Compound & Symmetry & Functional & ρλ product along the best axis [×10⁻¹⁶ Ω m²] \\
\hline
B6ZnHf2 & P42/mnm & ML-r²SCAN & 19.6 \\